According to ML-r2SCAN shifted to the HSE06 gap, orthorhombic YEuO3 (space group No. 62) has a zero-frequency electronic refractive index of 1.94.

According to ML-r2SCAN, rhombohedral Hf2Cr3Si4 (space group No. 148) (remark: probably metallic, and in good metals electrons carry most of the heat) has a theoretical minimum κL of 1.20 W/mK.